Estimates, from a fitted model

ML-estimated band gap [eV]:
Cr1.962Cu0.038O3 (space group C2/m), 2.77
Li2CaSc2Te2O9, 4.15
In0.92Ga0.08As0.9P0.1, 0.58
Al2Cs4Zn2Se7, 3.31
As0.8P0.2F5 (space group P63/mmc), 7.55
B4SnSe7 (space group Pc), 2.35
Cs0.04Rb0.96Br, 7.00
InAg(SO4)2, 4.17
Na2PbI6, 2.07
HoCd4B3O10, 3.73
K3.9Cs0.1PbI6, 3.18
LiP0.06As0.94Se2, 1.22
Zr1.06Ta0.94N3.03O0.12, 1.70
Li3Ce3Si4Ag2S15, 2.51
BiSbO3, 2.83
PH8F2NO4, 7.24